ML-r2SCAN gives SnScIr2Ca (I4mm) a resistivity times mean free path along best axis of 17 ×10⁻¹⁶ Ω m².
ML-r2SCAN+U predicts that Mo3Mn3Ba3O11 (Aea2) (at a temperature of 300 K) has a median speed (heat carriers) of 2.8 km/s.
ML-r2SCAN with HSE06 band edges gives the point defect Nb(Mo) in MoMgO4 (P2/c) (at the chemical potential limit most favorable to the defect) (remark: further charges may be stable) a formation energy with Fermi level at valence band top (charge -1) of 3.6 eV.
ML-r2SCAN with HSE06 band edges predicts that the point defect N(S) in Cu4KAsS4 (P21) (remark: further charges may be stable) has a transition level below conduction band (0/-1) of 2.0 eV.
ML-r2SCAN predicts that AlFeNiTi (F-43m) has a reflectance (dip in reflectance) of 47 %.
ML-r2SCAN predicts that Ag3Rh5 (Cmmm) has an interband ε2 (5 eV) of 4.3.
ML-r2SCAN+rVV10 predicts that Ba2MnAs3 (P-3m1) has an interband ε2 (0.5 eV) of 16.
ML-r2SCAN gives Fe2Co3Ge3B (P63/mcm) a largest atomic moment of 2.2 μB.